* AgPS4 in C2/c: ML-r2SCAN+rVV10 predicted logarithmic volume derivative of the minimum direct bandgap 0.76 eV
* Rb4Cu6O5 in No. 190: ML-r2SCAN+U predicted logarithmic volume derivative of the minimum direct bandgap -1.19 eV
* Ba2Cu2ThSe5 in C2/m: ML-r2SCAN predicted logarithmic volume derivative of the minimum direct bandgap 1.81 eV
* YZnS2 in No. 62: ML-r2SCAN predicted logarithmic volume derivative of the minimum direct bandgap 1.09 eV
* YSb in No. 216: ML-r2SCAN+rVV10 predicted logarithmic volume derivative of the minimum direct bandgap 1.12 eV
* CuSeS4 in No. 15: ML-r2SCAN+rVV10 predicted logarithmic volume derivative of the minimum direct bandgap 1.04 eV
* Zr2Pt2SnGe in I-42d: ML-r2SCAN predicted logarithmic volume derivative of the minimum direct bandgap -1.46 eV
* KVO(P2O7) in No. 14: ML-r2SCAN predicted logarithmic volume derivative of the minimum direct bandgap -0.88 eV